Estimates, from a fitted model

For each compound: ML-estimated bulk modulus [GPa]; ML-estimated volume per atom [Å³ per atom]
Mn2O4SeTm2: 107, 14.61
ScRbSiO4: 85, 14.26
CaK2SeO5: 47.1, 15.84
Ni2W2.3Mo0.7N: 360, 12.12
ZrAsS: 114, 18.64
SbCo2: 144, 14.22
Hf0.98Ti0.02C0.97: 243, 12.73
Ta0.23Zr0.77Ni2: 178, 13.72